Machine-learning estimates, not calculations

When the Ba_Hf-La_Hf complex in monoclinic HfO2 is calculated with estimated HSE06 (remark: shallow levels aren't counted), the E(-1/-3) − E_VBM is 1.86 eV.